crystal & space group & system & functional & diffusion energy barrier [eV] \\
\hline
Al$_{4}$AsSb$_{3}$ & P$\bar{4}$3m, No. 215 & Al$_{\mathrm{i}}$ migration, ion charge: 3, path: the easiest & ML-HSE06 on a learned potential's paths & 0.82 \\
Zn$_{2}$TeSe & P$\bar{4}$m2, No. 115 & Zn$_{\mathrm{i}}$ migration, ion charge: 2, path: the easiest & ML-r²SCAN+rVV10 on a learned potential's paths & 0.39 \\